Ra₄Ti₂IrO₁₀ (radium titanium iridium oxide) (Cmce, #64) by ML-r²SCAN → effective hole mass 9.3 m₀
BeO(101̄0) on an YSF(0001) substrate by ML-r2SCAN+rVV10 (remark: this method failed a lab check) → work of separation 0.93 J/m²
Pt(100)/antimonene monolayer junction by ML-r2SCAN+rVV10 → unrelaxed interfacial cleavage energy 2.43 J/m²
monolayer WSe2 on TiN(100) by ML-r2SCAN+rVV10 → unrelaxed interfacial cleavage energy 0.64 J/m²
a-SbTeSe (atomic ratio Sb:Te:Se = 30:55:15) by ML-r2SCAN+rVV10 (remark: a learned potential made the glass) → ΔE_form -0.01 eV per atom
Ca₄Pd₂Pt₂SeSn₆ (C2/c, #15) by ML-r²SCAN → formation energy from the elements -0.89 eV per atom
amorphous Sr75Te19Ca6 oxynitride with 40% N by ML-r2SCAN+rVV10 (remark: a learned potential made the glass) → ΔE_form -2.01 eV per atom
Sr₃Pt₇Si₂ (strontium platinum silicide) (R3̄m, #166) by ML-r²SCAN → bulk modulus K 133 GPa
a-Y–Sr–Si–O–N (29.8 at.% Y, 11.9 at.% Sr, 4.1 at.% Si, 32.5 at.% O and 21.6 at.% N) by ML-r²SCAN (remark: a learned potential made the glass) → low-frequency dielectric constant 18.4
amorphous Ni77Si8Al8Hf7 oxide by ML-r2SCAN+rVV10 (remark: a learned potential made the glass) → density ρ 5.60 g/cc
AlₓGa₁₋ₓAs (x = 0.0625)/AlAs₁₋ₓSbₓ (x = 0.375) heterostructure, pseudomorphic on AlAs₀.₉₃₇₅P₀.₀₆₂₅(110) by ML-HSE06 + SOC (remark: this method failed a lab check) → Ec(AlAs₀.₆₂₅Sb₀.₃₇₅) - Ec(Al₀.₀₆₂₅Ga₀.₉₃₇₅As) -0.17 eV
AlAgW₂O₈ (aluminum silver tungsten oxide) (P1̄, #2), (100) facet, from the bulk band edges by ML-r2SCAN+U → VBM depth below vacuum 6.38 eV